Zn4Te3Se [P-43m], interstitial Cu by an ML model of the study of a defect (r2SCAN+rVV10, against HSE06's band edges) (remark: further charges may be stable) -> defect formation enthalpy at mid-gap E_F under the growth conditions most favourable to the defect 1.3 eV
AgAuS3 [P2_1/c], Au interstitial, optimal growth conditions for forming the defect by ML-r2SCAN with HSE06 band edges (remark: further charges may be stable) -> E_form (E_F at midgap) 1.2 eV
SrSnF6 [Fm-3m], F-site vacancy, optimal growth conditions for forming the defect by ML-r2SCAN with HSE06 band edges (remark: further charges may be stable) -> E_form (E_F at midgap) 0.7 eV
germanium [Fd-3m], As substitutional by an ML model of the study of a defect (r2SCAN, against HSE06's band edges) (remark: further charges may be stable) -> defect formation enthalpy at mid-gap E_F under the growth conditions most favourable to the defect 0.4 eV
beryllium diphosphide [C2/c], Si atom occupying a P lattice site, optimal growth conditions for forming the defect by ML-r2SCAN with HSE06 band edges (remark: further charges may be stable) -> E_form (E_F at midgap) 1.5 eV
Ti2SeS3 [P2_1], La atom occupying a Ti lattice site by an ML model of the study of a defect (r2SCAN, against HSE06's band edges) (remark: further charges may be stable) -> defect formation enthalpy at mid-gap E_F under the growth conditions most favourable to the defect 2.5 eV
RaGe2O5 [Cmce], interstitial O, in the growth that favours it most by ML-r2SCAN with HSE06 band edges (remark: further charges may be stable) -> E_form (E_F at midgap) 2.9 eV
Cu2B2SeS3 [C2], N atom occupying a Se lattice site, optimal growth conditions for forming the defect by ML-r2SCAN with HSE06 band edges (remark: further charges may be stable) -> E_form (E_F at midgap) 2.0 eV
InAl2P3 [Cc], Gd interstitial by an ML model of the study of a defect (r2SCAN, against HSE06's band edges) (remark: further charges may be stable) -> defect formation enthalpy at mid-gap E_F under the growth conditions most favourable to the defect 3.7 eV
dizinc titanate [P4_322], Zn-site vacancy, optimal growth conditions for forming the defect by ML-r2SCAN with HSE06 band edges (remark: further charges may be stable) -> E_form (E_F at midgap) 1.4 eV
Cd4SSe3 [Pmm2], S interstitial, optimal growth conditions for forming the defect by ML-r2SCAN+rVV10 with HSE06 band edges (remark: further charges may be stable) -> E_form (E_F at midgap) 1.5 eV
Ba4HfCu2Te5S2 [C2/m], F atom occupying a S lattice site by an ML model of the study of a defect (r2SCAN, against HSE06's band edges) (remark: further charges may be stable) -> defect formation enthalpy at mid-gap E_F under the growth conditions most favourable to the defect 1.3 eV